Estimated by a model fitted to DFT

I4/mcm Ta2B(211) on Fm-3m Co(110) by ML-estimated r2SCAN+rVV10 → work of separation W<sub>sep</sub> 4.5 J/m²
Fm-3m Co(100)/C2/c Ta<sub>2</sub>O<sub>5</sub>(110) interface by ML-estimated r2SCAN+rVV10 (remark: this method failed a lab check: work of separation) → work of separation W<sub>sep</sub> 1.15 J/m²
P6<sub>3</sub>/mmc Er(0001)/P4<sub>2</sub>/nmc HgI<sub>2</sub>(001) interface by ML-estimated r2SCAN+rVV10 (remark: this method failed a lab check: work of separation) → work of separation W<sub>sep</sub> 2.26 J/m²
Pm-3m HoTl(100) on Fm-3m PaN(100) by ML-estimated r2SCAN+rVV10 → work of separation W<sub>sep</sub> 2.25 J/m²
P6<sub>3</sub>/mmc Ti<sub>2</sub>GaC(0001)/Im-3m Ra(110) interface by ML-estimated r2SCAN+rVV10 → work of separation W<sub>sep</sub> 1.66 J/m²
I4/mmm Na<sub>4</sub>OI<sub>2</sub>(001)/R-3m CuAlO<sub>2</sub>(11-20) interface by ML-estimated r2SCAN+rVV10 → work of separation W<sub>sep</sub> 0.58 J/m²
P6<sub>3</sub>/mmc Hf(10-11)/Fm-3m Co<sub>2</sub>MnSi(110) interface by ML-estimated r2SCAN+rVV10 → work of separation W<sub>sep</sub> 4.27 J/m²
Pm-3m ThTe(110)/Pm-3m CoAl(110) interface by ML-estimated r2SCAN+rVV10 → work of separation W<sub>sep</sub> 2.48 J/m²
P-3m1 Ta<sub>2</sub>C(10-10)/I4<sub>1</sub>md TaP(101) interface by ML-estimated r2SCAN+rVV10 → work of separation W<sub>sep</sub> 4.79 J/m²
Fd-3m ZnGa<sub>2</sub>O<sub>4</sub>(100)/Fm-3m SrO(100) interface by ML-estimated r2SCAN+rVV10 → work of separation W<sub>sep</sub> 1.25 J/m²
P4/mmm MnPt(110)/Pnma IrSi(010) interface by ML-estimated r2SCAN+rVV10 → work of separation W<sub>sep</sub> 3.57 J/m²
P-62m Pd2Si(10-10) on Pnma BaCl2(100) by ML-estimated r2SCAN+rVV10 (remark: this method failed a lab check: work of separation) → work of separation W<sub>sep</sub> 0.58 J/m²
Cmcm YSi(010) on Immm Ti3B4(001) by ML-estimated r2SCAN+rVV10 → work of separation W<sub>sep</sub> 1.68 J/m²
R-3m Ti<sub>5</sub>Al<sub>2</sub>C<sub>3</sub>(0001)/Pnma YAlO<sub>3</sub>(001) interface by ML-estimated r2SCAN+rVV10 (remark: this method failed a lab check: work of separation) → work of separation W<sub>sep</sub> 2.5 J/m²
trigonal HfTe2(0001)/rhombohedral LiCoO2(10-14) stack by ML-estimated r2SCAN+rVV10 (remark: this method failed a lab check: work of separation) → work of separation W<sub>sep</sub> 0.43 J/m²
P6<sub>3</sub>/mmc Nb<sub>2</sub>GaC(0001)/C2/c SnNb<sub>2</sub>O<sub>6</sub>(100) interface by ML-estimated r2SCAN+rVV10 (remark: this method failed a lab check: work of separation) → work of separation W<sub>sep</sub> 1.58 J/m²